1. amorphous Hf0.82Zr0.1La0.08O1.31N0.44: ML-r2SCAN+rVV10 (remark: a learned potential made the glass) Young's modulus 149 GPa
2. amorphous As31Al27S42: ML-r2SCAN+rVV10 (remark: a learned potential made the glass) Young's modulus 40.3 GPa
3. amorphous Si0.42B0.28Al0.19Ca0.11O1.05N0.41: ML-r2SCAN+rVV10 (remark: a learned potential made the glass) Young's modulus 95 GPa
4. amorphous Ni78Al22: ML-DFT (r2SCAN) (remark: a learned potential made the glass; the modulus is about 15% above a fully relaxed glass's) Young's modulus 126 GPa
5. amorphous Nb64B30In6: ML-DFT (r2SCAN) (remark: a learned potential made the glass; the modulus is about 15% above a fully relaxed glass's) Young's modulus 177 GPa
6. amorphous Mg46Fe33B21: ML-DFT (r2SCAN) (remark: a learned potential made the glass; the modulus is about 15% above a fully relaxed glass's) Young's modulus 79 GPa
7. amorphous Te62Hf26Ga12: ML-r2SCAN+rVV10 (remark: a learned potential made the glass) Young's modulus 33.9 GPa
8. amorphous Mg0.83Al0.12La0.05O0.94N0.09: ML-r2SCAN+rVV10 (remark: a learned potential made the glass) Young's modulus 124 GPa